Machine-learning estimates, not calculations

Calculations on AlB2-type YSi₂(10-10) on top of orthorhombic Nb₂C(011) with surrogate r2SCAN+rVV10 yield a work of separation of 2.58 J m⁻².
Calculations on Sc(0001) on top of rutile-structured OsO₂(101) with surrogate r2SCAN+rVV10 (remark: this method has passed no lab check, and failed one on pairs that react) yield a work of separation of 5.82 J m⁻².
With surrogate r2SCAN+rVV10, we obtain for cubic CoSi₂(111) on top of cubic CoSi(100) a work of separation of 3.09 J m⁻².
Calculations on P63/mmc Co(0001) on Fm-3m Cs2TeBr6(111) with surrogate r2SCAN+rVV10 (remark: this method failed a lab check: work of separation) yield a work of separation of 0.94 J m⁻².
With surrogate r2SCAN+rVV10, we obtain for tetragonal Ni₃P(110) on top of α-Pa(101) a work of separation of 4.06 J m⁻².
Calculations on hexagonal PdTe(10-10) on top of tetragonal WSi₂(101) with surrogate r2SCAN+rVV10 yield a work of separation of 1.72 J m⁻².
With surrogate r2SCAN+rVV10, we obtain for tetragonal TiAl(001) on top of tetragonal Si₃Ge(112) [diamond structure (110)] (remark: this method failed a lab check: work of separation) a work of separation of 4.06 J m⁻².
Calculations on cubic CoSi(100) on top of orthorhombic TiSi(210) with surrogate r2SCAN+rVV10 yield a work of separation of 3.08 J m⁻².
With surrogate r2SCAN+rVV10, we obtain for P213 RuSi(100) on Fm-3m NaI(100) a work of separation of 0.96 J m⁻².
Calculations on P63/mmc Os(10-11) on P63mc CdS(11-20) with surrogate r2SCAN+rVV10 (remark: this method failed a lab check: work of separation) yield a work of separation of 2.19 J m⁻².
Calculations on Pm-3m YMg(100) on P-6m2 WC(10-10) with surrogate r2SCAN+rVV10 yield a work of separation of 3.79 J m⁻².
Calculations on tetragonal Cu₂ZnGeSe₄(103) on top of cubic CsCl(110) with surrogate r2SCAN+rVV10 yield a work of separation of 0.33 J m⁻².